Estimated by a model fitted to DFT

[ML-predicted hybrid DFT (HSE06)] AlN, La substituting for Al neighboring Ga substituting for Al (remark: shallow levels aren't counted): transition level above valence band (+2/+1) = 0.05 eV